Y3Au3Bi4 [I-43d], Ti on Y's site | ML-r²SCAN+rVV10 with HSE06 band edges (remark: further charges may be stable) | transition level ε(0/1-) measured from the VBM 0.46 eV
AgMgAsS4 [#82], Mg_{As} | ML-r²SCAN with HSE06 band edges (remark: further charges may be stable) | transition level ε(0/1-) measured from the VBM 1.15 eV
Al3Ga3Ag6Te4Se8 [#148], Vac_{Ag} | ML-DD-RSH-CAM (remark: further charges may be stable) | transition level ε(0/1-) measured from the VBM 0.11 eV
barium tellurite (BaTeO3) [#11], Vac_{O} | ML-r²SCAN with HSE06 band edges (remark: further charges may be stable) | transition level ε(0/1-) measured from the VBM 3.51 eV
cubic calcium fluoride, O_{Ca} | ML-DD-RSH-CAM (remark: further charges may be stable) | transition level ε(0/1-) measured from the VBM 6.32 eV
Cs2Ni3S4 [#194], F_{S} | ML-r²SCAN+rVV10 with HSE06 band edges (remark: further charges may be stable) | transition level ε(0/1-) measured from the VBM 1.87 eV
Ba3W2O9 [#167], Ta_{W} | ML-r²SCAN with HSE06 band edges (remark: further charges may be stable) | transition level ε(0/1-) measured from the VBM 1.13 eV
Sr7Zr(BO3)6 [#148], Hf_{Sr} | ML-HSE06 (remark: further charges may be stable) | transition level ε(0/1-) measured from the VBM 5.35 eV
ordered Hg0.25Zn0.75Se [#215], Vac_{Hg} | ML-DD-RSH-CAM (remark: further charges may be stable) | transition level ε(0/1-) measured from the VBM 0.70 eV
ScSe3 [P21/m], P on Se's site | ML-r²SCAN+rVV10 with HSE06 band edges (remark: further charges may be stable) | transition level ε(0/1-) measured from the VBM 0.43 eV
SrBi2O6 [P-31m], Hf on Bi's site | ML-r²SCAN with HSE06 band edges (remark: further charges may be stable) | transition level ε(0/1-) measured from the VBM 1.53 eV
SrMg2As2 [P-3m1], Sr vacancy | ML-HSE06 (remark: further charges may be stable) | transition level ε(0/1-) measured from the VBM 0.05 eV
Ag2BeSiSe4 [#82], Li_{Be} | ML-HSE06 (remark: further charges may be stable) | transition level ε(0/1-) measured from the VBM 0.10 eV
BaPr2FeS5 [#140], Vac_{Fe} | ML-HSE06 (remark: further charges may be stable; 4f levels left out) | transition level ε(0/1-) measured from the VBM 0.48 eV
SiS2 [P21/c], N on S's site | ML-HSE06 (remark: further charges may be stable) | transition level ε(0/1-) measured from the VBM 1.23 eV
boron nitride (BN) [#194], Fe_{B} | ML-r2SCAN (remark: further charges may be stable) | transition level ε(0/1-) measured from the VBM 3.15 eV
Rb2CdF4 [I4/mmm], Rb on F's site | ML-HSE06 (remark: further charges may be stable) | transition level ε(0/1-) measured from the VBM 5.42 eV
Ag2GeS3 [#36], Sb_{Ge} | ML-HSE06 (remark: further charges may be stable) | transition level ε(0/1-) measured from the VBM 1.01 eV
Cd2Al2SeS3 [#5], Cr_{Cd} | ML-r²SCAN with HSE06 band edges (remark: further charges may be stable) | transition level ε(0/1-) measured from the VBM 2.25 eV
RbFeS2 [Immm], interstitial Fe | ML-r²SCAN with HSE06 band edges (remark: further charges may be stable) | transition level ε(0/1-) measured from the VBM 2.29 eV
Cu2ZnSiSe2Te2 [#5], Li_{Zn} | ML-r²SCAN with HSE06 band edges (remark: further charges may be stable) | transition level ε(0/1-) measured from the VBM 0.05 eV
Ag2Fe2Se3S [C2], S vacancy | ML-r²SCAN with HSE06 band edges (remark: further charges may be stable) | transition level ε(0/1-) measured from the VBM 1.20 eV
Er3CuSnS7 [#173], Br_{S} | ML-HSE06 (remark: further charges may be stable; 4f levels left out) | transition level ε(0/1-) measured from the VBM 1.87 eV
Sr3GeO5 [#130], Al_{Ge} | ML-r²SCAN with HSE06 band edges (remark: further charges may be stable) | transition level ε(0/1-) measured from the VBM 0.96 eV